# Output of a DFT surrogate for known or invented materials

Ho₂GaSe (space group Cmcm) by ML-optB86b-vdW -> E_f -1.35 eV per atom
Ta₂Fe₅B₂Pt (space group P4/mbm) by ML-r2SCAN meta-GGA -> E_f -0.24 eV per atom